Estimates for ideal, clean interfaces

When tetragonal Cu2HgSiTe4(110) on top of β-BaCu4S3(021) is calculated with estimated r²SCAN+rVV10, the separation work is 0.65 J/m2. When body-centered cubic potassium(100) on top of tetragonal Hf5Te4(110) is calculated with estimated r²SCAN+rVV10, the separation work is 0.41 J/m2. When hcp erbium(0001) on top of hexagonal manganese telluride (0001) is calculated with estimated r²SCAN+rVV10 (remark: this method failed a lab check: work of separation), the separation work is 1.81 J/m2. When monoclinic arsenic triselenide (010) on top of half-Heusler LiAlGe(110) is calculated with estimated r²SCAN+rVV10, the separation work is 0.69 J/m2. We ran estimated r²SCAN+rVV10 on cubic yttrium dodecaboride (110) on top of rhombohedral bismuth triiodide (01-12) (remark: this method failed a lab check: work of separation) and found that its separation work is 1.2 J/m2. When the Al3Sc(111)/N-terminated ε-TaN-structured tantalum nitride (11−21) interface is calculated with estimated r²SCAN+rVV10 (remark: this method has passed no lab check, and failed one on pairs that react), the ideal work of separation (W_sep) is 2.6 J/m2. We ran estimated r²SCAN+rVV10 on Cu(001) on MoB2(01−12) (rhombohedral MoB2 structure) (remark: this method has passed no lab check, and failed one on pairs that react) and found that its ideal work of separation (W_sep) is 3.38 J/m2. When hexagonal boron nitride (0001) on top of rhombohedral magnesium cyanamide (11-20) is calculated with estimated r²SCAN+rVV10, the separation work is 0.36 J/m2. When cubic SrHg(110) on top of cubic indium antimonide (110) is calculated with estimated r²SCAN+rVV10 (remark: this method failed a lab check: work of separation), the separation work is 1.14 J/m2. We ran estimated r²SCAN+rVV10 on cubic calcium(111) on top of tetragonal lanthanum oxyfluoride (101) (remark: this method failed a lab check: work of separation) and found that its separation work is 1.12 J/m2. We ran estimated r²SCAN+rVV10 on fcc copper(111) on top of trigonal MgBe2N2(0001) (remark: this method failed a lab check: work of separation) and found that its separation work is 1.12 J/m2. We ran estimated r²SCAN+rVV10 on tetragonal pentaniobium trisilicide (101) on top of MgCu2-type YPt2(110) and found that its separation work is 3.58 J/m2. When Pm-3m LuPd(110) on P63/mmc Mg(10-10) is calculated with estimated r²SCAN+rVV10, the separation work is 1.73 J/m2. We ran estimated r²SCAN+rVV10 on rhombohedral Bi3Se4(0001) on top of orthorhombic Bi2TeO6(010) (remark: this method failed a lab check: work of separation) and found that its separation work is 0.32 J/m2. When orthorhombic nickel monosilicide (001) on top of tetragonal titanium aluminide (101) is calculated with estimated r²SCAN+rVV10, the separation work is 3.51 J/m2. When hexagonal molybdenum phosphide (10-10) on top of cubic iridium(110) is calculated with estimated r²SCAN+rVV10, the separation work is 4.39 J/m2.